A fitted model's guesses for materials that may not exist (not calculations)

Task: estimate the ML-r2SCAN+rVV10 result for Cl2RhBi5 (space group Cmcm).
Answer: interband imaginary permittivity ε″ at 5 eV 6.57

Q: What does ML-DFT-r2SCAN give for TaZn3 (space group I4/mmm, tetragonal)?
A: The interband imaginary permittivity ε″ at 5 eV is 13.6.

Q: What does ML-DFT-r2SCAN give for Sr6Zn6Ni10Sn6Ru5 (space group P-1, triclinic)?
A: The interband imaginary permittivity ε″ at 5 eV is 5.84.

Task: estimate the ML-DFT-r2SCAN result for Zr6Co2Rh (space group Immm, orthorhombic).
Answer: interband imaginary permittivity ε″ at 5 eV 9.7

Task: estimate the ML-DFT-r2SCAN result for IrRh4In5 (space group P4/mmm, tetragonal).
Answer: interband imaginary permittivity ε″ at 5 eV 8.01

Task: estimate the ML-DFT-r2SCAN result for MgRhCu2 (space group P4/mmm, tetragonal).
Answer: interband imaginary permittivity ε″ at 5 eV 5.64

Task: estimate the ML-DFT-r2SCAN result for Ni3Pt3Ga2 (space group Pmmm, orthorhombic).
Answer: interband imaginary permittivity ε″ at 5 eV 7.29

Task: estimate the ML-DFT-r2SCAN result for La2Zn8B3Ru6 (space group P42/mnm, tetragonal).
Answer: interband imaginary permittivity ε″ at 5 eV 8.9

Task: estimate the ML-DFT-r2SCAN result for Ba3Pd2Zn3 (space group Cmcm, orthorhombic).
Answer: interband imaginary permittivity ε″ at 5 eV 3.09

Task: estimate the ML-DFT-r2SCAN result for CaYPt2Ga2 (space group P-3m1).
Answer: interband imaginary permittivity ε″ at 5 eV 6.36

Task: estimate the ML-DFT-r2SCAN result for Sc6CdPt5 (space group Cmmm, orthorhombic).
Answer: interband imaginary permittivity ε″ at 5 eV 15.3

Task: estimate the ML-r2SCAN+rVV10 result for Sr8GaSnPtN2 (space group Cm, monoclinic).
Answer: interband imaginary permittivity ε″ at 5 eV 4.23